README: all listed values are machine-learned estimates of what the stated method would give and should not be cited as calculations or measurements. Some random noise has been added.

With ML-predicted HSE06, the neutral-interstitial binding energy for one F atom in an interstitial position trapped by the vacancy-dopant cluster BiV in diamond cubic Si is about 2.1 eV.
In ML-predicted r²SCAN, the work of separation associated with the Ag(111)/ZrO₂(111) (baddeleyite structure) interface after the addition of N impurities at 1.0e15 cm⁻² (remark: not checked against measurements) is 0.14 J/m2.
The short answer is that the ML-predicted r²SCAN+rVV10 relaxed film-substrate work of separation for Ag(001) bonded to Nb₂O₅(111) (B-type pentoxide structure) with a sheet density of 3.0e14 O atoms per cm² in between (remark: this method failed a lab check: a work of adhesion's change between two substrates) is 1.2 J/m2.
For a complex of aluminum at the lanthanum position and a nitrogen interstitial defect in hexagonal La<sub>2</sub>O<sub>3</sub> (P-3m1), the ML-predicted HSE06 complex binding energy (neutral pair from neutral constituents, > 0 is attractive) is 0.6 eV.
ML-predicted HSE06 puts the complex binding energy for neutral pair from neutral constituents (> 0 is attractive) for substitutional Hf on the Si site adjacent to substitutional Au on the Si site in zincblende Si0.5Ge0.5 (atomically ordered alloy) at 0.7 eV.
When a vacancy with one P and one As on neighbouring lattice sites in diamond cubic Si is treated with ML-predicted HSE06, the total binding energy (neutral cluster relative to all its separate neutral parts, positive if bound) is 3.70 eV.
For a complex of a Ni interstitial and a S-for-Se substitution in 2H-tungsten diselenide (P63/mmc), ML-predicted HSE06 gives the pairing energy for neutral pair from neutral constituents (positive = bound) as 0.4 eV.
As for diamond cubic elemental silicon containing a single vanadium interstitial attached to a vacancy decorated with three As on adjacent substitutional sites, the attachment energy (one extra neutral interstitial joining a neutral cluster, positive if bound) with ML-predicted HSE06 comes out at about 2.1 eV.
Evaluating the interface segregation energy (lowest-energy interface site minus semiconductor bulk site) for the Zn-on-Si substitution placed at the TiAl₃ (D022)-on-Si(001) interface (remark: an idealized interface) with ML-predicted r²SCAN gives about -2.6 eV.
Using ML-predicted r²SCAN, we find that the segregation energy (negative when the best interface site is more stable than a site inside the semiconductor) for an interstitial Cr atom sitting between the YSb (rock salt) film and the Ge(001) surface (remark: an idealized interface) is -1.47 eV.
Density functional theory with ML-predicted HSE06 puts the sequential binding energy (energy with which the preformed neutral cluster holds one further neutral interstitial) for the vacancy-centred Zn4V cluster in Si with a single O interstitial attached at 1.1 eV.
